Machine-learning estimates for materials that may not exist.

We ran ML-DFT-r2SCAN on Bi and Ta on each other's sites in Ta4C2BiP (P-6m2, No. 187) (charge: 0) and found that its site-exchange energy for two neighboring atoms is 5.2 eV.

We ran ML-DFT-r2SCAN on Ir and Zn on each other's sites in IrZn4 (P1, No. 1) (charge: 0) and found that its site-exchange energy for two neighboring atoms is 0.5 eV.

We ran ML-DFT-r2SCAN on Ru and Fe on each other's sites in RuFe3 (Immm, No. 71) (charge: 0) and found that its site-exchange energy for two neighboring atoms is -0.1 eV.

We ran ML-r2SCAN+rVV10 on Na and Ge on each other's sites in Na8Ge4AsP7 (C2/c) (charge: 0) and found that its site-exchange energy for two neighboring atoms is 2.0 eV.